# Estimates from a network trained on simulations for known or invented materials

Formula; Method; Remark; Result
amorphous As49Sb8Te43; ML-r²SCAN+D3; a learned potential made the glass; predicted band gap E_g excluding band-tail states 1.02 eV
amorphous Si0.36La0.34Al0.24Ti0.06OxNy (N/(N+O) = 0.34); ML-DFT-r2SCAN; a learned potential made the glass; predicted band gap (tail states included) 2.70 eV
amorphous Ge42S7Si28Te23; ML-r²SCAN+D3; a learned potential made the glass; predicted band gap E_g excluding band-tail states 1.23 eV
amorphous Ga4Ge40Se36Te20; ML-DFT-HSE06; a learned potential made the glass; predicted band gap E_g excluding band-tail states 1.63 eV
amorphous Si57Ta23Y20 oxide; ML-DFT-HSE06; a learned potential made the glass; predicted band gap (tail states included) 5.23 eV
amorphous Si0.58Y0.37Ti0.05OxNy (N/(N+O) = 0.08); ML-DFT-HSE06; a learned potential made the glass; predicted band gap (tail states included) 4.27 eV
amorphous Ge31Sb11Se44S14; ML-DFT-HSE06; a learned potential made the glass; predicted band gap E_g excluding band-tail states 2.09 eV
amorphous SiO2-P2O5-Y2O3 (17.2 mol% P2O5 and 10.2 mol% Y2O3, balance SiO2); ML-DFT-r2SCAN; a learned potential made the glass; predicted band gap (tail states included) 4.86 eV
amorphous Ge92Sc8 oxynitride with 30% N; ML-DFT-HSE06; a learned potential made the glass; predicted band gap (tail states included) 3.53 eV
amorphous As54Al27Sc19 oxide; ML-DFT-r2SCAN; a learned potential made the glass; predicted band gap (tail states included) 3.67 eV
amorphous Ga0.78Y0.22O1.5; ML-DFT-HSE06; a learned potential made the glass; predicted band gap (tail states included) 4.36 eV
amorphous S7Ga7As8Se67Te11; ML-DFT-HSE06; a learned potential made the glass; predicted band gap E_g excluding band-tail states 1.79 eV